These calculated values have been blurred a little, so none is exact.

Approximate HSE | the P vacancy in zinc-blende indium phosphide | metastable E_CBM - E(+2/+1) | about 0.8 eV
The value we adopt for the approximate HSE E_b (neutral defects, energy cost of separating the pair) of substitutional Ba on the Hf site paired with substitutional In on the Hf site in monoclinic hafnium oxide (remark: the host may rearrange around Ba_Hf–In_Hf(0); the host may rearrange around Ba_Hf(0)) is about 1.1 eV.
For substitutional As on Si site 4 (3 Ti and 3 Si neighbors) in layer 2 of the a-Ti0.50Si0.50/Si interface (sample 17), the electron barrier height shift expected from approximate r²SCAN (VASP, relaxed, force limit: 0.01) is about -0.05 eV.
Approximate HSE predicts the E_b (E_F at midgap, energy cost of separating the pair) for substitutional Al on the Si site paired with F in an interstitial position in alpha-quartz silica (P3221) (remark: Al_Si–F_i can rearrange into a lower defect; F_i can rearrange into a lower defect) to be about -1.05 eV.
The migration barrier within the (0 0 1) plane that approximate r²SCAN assigns to Fe migration by the interstitial mechanism in InGaAs2 (P-4m2, ordered zinc-blende, charge +2, unpaired electrons: 4) (remark: The search reached its limit of time before it had tried every likely hop, so a lower path is likelier than usual) is about 0.91 eV.
We report the approximate r²SCAN E(0/−1) - E_VBM for substitutional Ta on the Sn site paired with substitutional Zn on the Sn site in rutile tin dioxide as about -0.3 eV.
The approximate HSE prediction for the highest saddle-point energy for solute jumps of migration of the Fe_B–V_B pair in zinc-blende boron nitride (charge state -3, unpaired electrons: 1) is 1.7 eV.
[approximate r²SCAN (VASP, relaxed)] The segregation energy with respect to a bulk site for substitutional C on Si site 3 (1 Ni and 3 Si neighbors) in layer 1 of the a-Ni0.50Si0.50/Si interface (sample 3) is about 0.56 eV.
Evaluating the E_b (E_F at the VBM, energy cost of separating the pair) for substitutional Sn on the In site paired with substitutional Sn on the In site in zinc-blende indium phosphide with approximate HSE gives about 0.09 eV.
The short answer is that the approximate r²SCAN+rVV10 with HSE06 band edges φ_Bn for cubic InSb(110) with a hexagonal YGa2(10-11) overlayer (remark: this method failed a lab check: a barrier's change between two metals on one substrate) is -0.8 eV.
